| Compound | Symmetry | System | Method | Remark | Result |
|---|---|---|---|---|---|
| CaTiO₃/SiGe insulator-semiconductor interface | - | - | ML-r2SCAN with hybrid band edges | a learned potential made the glass; this method failed a lab check | electron injection barrier 1.43 eV |
| Ag(110)/PtSe₂ monolayer contact | - | - | ML-r2SCAN+rVV10 with HSE06 band edges | this method failed a lab check | n-type barrier height 0.70 eV |
| Ta₃V₂Mo₃P₆W (015) | Amm2, orthorhombic | - | ML-r2SCAN | - | γ_surf 2.08 J/m^2 |
| Ag₂PtPdS₄ (001) | I-42m, tetragonal | - | ML-r2SCAN+rVV10 | - | γ_surf 0.62 J/m^2 |
| Y₃Ag₈ | C2/m, monoclinic | - | ML-r2SCAN | - | bulk modulus 82 GPa |
| CoSi₂/O-terminated diamond(111) Schottky junction | - | - | ML-r2SCAN with HSE06 band edges | this method failed a lab check | n-type barrier height 2.63 eV |
| GaC4N2H4I3 | P-1 | - | ML-r2SCAN+rVV10 | - | conduction-band effective mass 6.4 m0 |
| Fe(110) in contact with CaMoO₄(001) | - | - | ML-r2SCAN+rVV10 with HSE06 band edges | - | n-type barrier height 0.69 eV |
| TaAl₄V₃Zn₈N₁₆ | Pbca, orthorhombic | - | ML-r2SCAN | - | bulk modulus 179 GPa |
| Mn5Nb4O12 | P-1 | - | ML-HSE06 | - | estimated band gap 1.12 eV |
| Ge2P2S6 | P21/c | - | ML-r2SCAN | - | static dielectric constant 18.9 |
| Ti16Nb21Si24Os3 | P4mm | - | ML-r2SCAN | - | estimated band gap 0.00 eV |
| CrSn2RuF15 | R-3c | - | ML-r2SCAN+U | - | hole effective mass mp* 23.1 m0 |
| Pt₃Sn(111) in contact with LaInO₃(100) | - | - | ML-r2SCAN+rVV10 with HSE06 band edges | - | n-type barrier height 2.03 eV |
| CaScIrO₆ | P-31c, trigonal | - | ML-HSE06 | - | estimated band gap 0.09 eV |
| TiNi/AlGaSb₂(001) Schottky junction | - | - | ML-r2SCAN | - | interface energy 0.48 J/m^2 |
| Ba2NbMo2NO7 | Fm-3m | - | ML-HSE06 | - | estimated band gap 0.25 eV |
| NaV₆S₈ | P2, monoclinic | - | ML-r2SCAN | - | plasma energy 0.50 eV |
| ScIr₂/6H-SiC(0001) Schottky junction | - | - | ML-r2SCAN with HSE06 band edges | this method failed a lab check | n-type barrier height 1.15 eV |
| Nb3Sn on Ga2AsSb(110) | - | - | ML-r2SCAN with HSE06 band edges | this method failed a lab check | n-type barrier height 0.11 eV |
| amorphous MgSiO3 on GaN | - | - | ML-r2SCAN with hybrid band edges | a learned potential made the glass; this method failed a lab check | electron injection barrier 3.03 eV |
| a-(Bi₂O₃)₀.₆₅₃(PbO)₀.₃₄₇ | - | - | ML-r2SCAN+rVV10 | a learned potential made the glass | tensile modulus 33.4 GPa |
| BiIn3Se6 | P-4c2 | - | ML-r2SCAN | - | conduction-band effective mass 0.34 m0 |
| Pt(111) in contact with LiCl(110) | - | - | ML-r2SCAN+rVV10 with HSE06 band edges | - | n-type barrier height 4.67 eV |
| Nb2MnTeO6 | Fm-3m | - | ML-r2SCAN+U | without LO-TO splitting | highest optical phonon frequency at Γ 752 cm^-1 |
| Pb(001) on LiAlO2(100) (γ-LiAlO2 structure) | - | - | ML-r2SCAN+rVV10 with HSE06 band edges | - | n-type barrier height 2.40 eV |
| KAsSe₃ | Pna2₁, orthorhombic | - | ML-r2SCAN+rVV10 | - | formation energy -0.56 eV atom⁻¹ |
| O in W at 600 K | - | - | ML-r2SCAN | - | intergranular segregation free energy -3.16 eV |
| Sn(100) in contact with corundum-structured In₂O₃(0001) | - | - | ML-r2SCAN+rVV10 with HSE06 band edges | - | n-type barrier height -0.49 eV |
| NbIr/BAs(001) Schottky junction | - | - | ML-r2SCAN with HSE06 band edges | this method failed a lab check | n-type barrier height 1.24 eV |
| amorphous Se91Ba7Ge2 oxide | - | - | ML-r2SCAN+rVV10 | a learned potential made the glass | ΔE_form -1.18 eV atom⁻¹ |
| HfV₈ | C2/m, monoclinic | neutral Vac_Hf, Hf-rich conditions | ML-r2SCAN | - | formation energy E_f 3.07 eV |